C4Cs6N4O (P2_1/c, #14)
functional: ML-r2SCAN+rVV10
electron effective mass: 1.90 mₑ

Ba(ClO3)2 (Fdd2, #43)
functional: ML-r²SCAN
electron effective mass: 3.7 mₑ

Rb3Cd2GeBr9 (P-3m1, #164)
functional: ML-r2SCAN+rVV10
electron effective mass: 0.256 mₑ

NaTlCaO3 (P2_1/m, #11)
functional: ML-r²SCAN
electron effective mass: 0.37 mₑ

BaSbF5 (Pbcm, #57)
functional: ML-r²SCAN
electron effective mass: 1.00 mₑ

CH4CsN3 (Pnma, #62)
functional: ML-r2SCAN+rVV10
electron effective mass: 1.16 mₑ

Ag3Mo2WCl18 (P4/ncc)
functional: ML-r2SCAN+U+rVV10
electron effective mass: 4.3 mₑ

CdC4O4·2H2O (P2_1/c, #14)
functional: ML-r2SCAN+rVV10
electron effective mass: 4.3 mₑ

NiIrSbO6 (P4_2nm, #102)
functional: ML-r2SCAN+U
electron effective mass: 4.2 mₑ

Rb2Y3As3S12O (R-3, #148)
functional: ML-r2SCAN+rVV10
electron effective mass: 1.81 mₑ

Ba2SeS6 (P-1, #2)
functional: ML-r2SCAN+rVV10
electron effective mass: 0.96 mₑ

C7H5F2NO2 (P-1)
functional: ML-r2SCAN+rVV10
electron effective mass: 6.0 mₑ

Cu3TcH6 (Cmc2_1, #36)
functional: ML-r²SCAN
electron effective mass: 0.83 mₑ

SrCa2(P2O7)2 (P-1, #2)
functional: ML-r2SCAN+U
electron effective mass: 0.96 mₑ

KTlSiSe3 (Pmn2_1, #31)
functional: ML-r2SCAN+rVV10, without spin-orbit coupling, over all directions
electron effective mass: 0.75 mₑ

Mg3Si4O10(O2) (P-1, #2)
functional: ML-r2SCAN+rVV10
electron effective mass: 7.2 mₑ

NaBiO2 (C2/c, #15)
functional: ML-r²SCAN
electron effective mass: 0.44 mₑ

Mg3BeSe4 (I-42m)
functional: ML-r2SCAN+rVV10
electron effective mass: 0.251 mₑ

Eu2(C2O4)(HPO3)2·4H2O (P-1)
functional: ML-r²SCAN
electron effective mass: 31 mₑ

Zn2RhPO6 (R3)
functional: ML-r2SCAN+U
electron effective mass: 1.26 mₑ

C24H32CoN10O10 (P-1, #2)
functional: ML-r2SCAN+rVV10
electron effective mass: 14.6 mₑ

Cs3Ti9BrCl25 (C2/m)
functional: ML-r2SCAN+U+rVV10
electron effective mass: 12.6 mₑ

LiMgMoF6 (P-31c, #163)
functional: ML-r2SCAN+U
electron effective mass: 10.7 mₑ

Pb2RbUSe4 (P2/m, #10)
functional: ML-r2SCAN+rVV10
electron effective mass: 0.44 mₑ

Ba4P2O (P2_1/c, #14)
functional: ML-r²SCAN
electron effective mass: 0.55 mₑ

C16H18O2 (Aea2, #41)
functional: ML-r²SCAN
electron effective mass: 4.4 mₑ

(SeBr3)(BBr4) (Pnma, #62)
functional: ML-r2SCAN+rVV10
electron effective mass: 2.9 mₑ

HfTe2H2PdCl2 (R3m)
functional: ML-r2SCAN+rVV10
electron effective mass: 0.56 mₑ

Ti4V8Te8Mo3S16 (P1, #1)
functional: ML-r²SCAN
electron effective mass: 5.4 mₑ

CdMn2I6 (P-31m, #162)
functional: ML-r2SCAN+U+rVV10
electron effective mass: 0.79 mₑ

NiReO4F (C2/m, #12)
functional: ML-r2SCAN+rVV10
electron effective mass: 6.0 mₑ

Cs15Rb14Na2Cd7Sb14P (R-3m)
functional: ML-r2SCAN+rVV10
electron effective mass: 0.34 mₑ